Machine-learning estimates, not calculations

When a complex of Si replacing a C atom and a Co atom at an interstitial site in diamond is calculated with ML-estimated HSE06, the binding energy for Si_C(0) + Co_i(0) → Si_C–Co_i(0) is 0.13 eV.
We ran ML-predicted HSE06 on the Na_Ga-Te_As pair in zinc-blende GaAs and found that its neutral binding energy is 1.89 eV.
When the K-on-In substitution adjacent to a single O vacancy in InGaZnO4 in P2/m (an ordered alloy) is calculated with surrogate HSE06, the association energy for K_In(0) + v_O(+2) → K_In–v_O(+2) is 0.92 eV.
When a nearest-neighbor pair of Te replacing a N atom and P substituting for Si in beta-Si3N4 in P63/m is calculated with ML-estimated HSE06, the binding energy for all-neutral constituents is 4 eV.